{"compound": "CrMnRhSn", "space_group": "F-43m", "method": "ML-DFT-r2SCAN", "volume dependence of the magnetic moment, ∂ln m/∂ln V": 0.69}